Estimated by a model fitted to DFT

{"formula": "carborundum (SiC)", "sg": "F-43m", "case": "Ti_i migration, 3C, q=+2", "xc": "ML-estimated r²SCAN", "migration barrier [eV]": 2.58}
{"formula": "monoclinic hafnium dioxide", "sg": "P21/c", "case": "C_O–W_Hf", "xc": "surrogate HSE06", "remark": "shallow levels aren't counted", "double acceptor level (−/2−) above E_v [eV]": 4.77}
{"formula": "monoclinic zirconium oxide", "case": "C_Zr–N_O", "xc": "estimated HSE06", "complex binding energy for C_Zr^4- + N_O^- → (C_Zr–N_O)^5- (energy cost of separating the pair) [eV]": -0.42}
{"formula": "low quartz (silicon dioxide)", "case": "F_i–K_i", "xc": "ML-HSE06", "complex binding energy for neutral defects (energy cost of separating the pair) [eV]": 6.95}